* CaSb2O6 (space group P-31m, no. 162), F dopant on an O site, in the growth regime where the defect forms most readily: ML-r²SCAN with HSE06 band edges (remark: further charges may be stable) E_form (E_F at midgap) 0.14 eV
* Ga2HfO5 (gallium hafnium oxide) (space group Cmcm, no. 63), Hf antisite on the Ga site, in the growth regime where the defect forms most readily: ML-r²SCAN with HSE06 band edges (remark: further charges may be stable) E_form (E_F at midgap) -0.95 eV